Values estimated by a neural network for materials that may not exist (not calculations)

compound	space group	theory	remark	result
amorphous Zn73Hf27 oxynitride with 30% N	-	ML-r2SCAN with HSE06's shift	a learned potential made the glass; this method failed a lab check	n (λ = 633 nm) 2.247
Ra2TmReSe6	Fm-3m, #225	ML-DFT-r2SCAN	4f moments left out	logarithmic volume derivative of the magnetic moment 0.43
Ba4GeP4	P4_2/nmc, #137	ML-DFT-r2SCAN	-	r²SCAN energy gap without spin-orbit interaction 0.47 eV
Ba3VNb2O9	C2/m	ML-r2SCAN+U	-	conduction-band effective mass along c 1.37 m0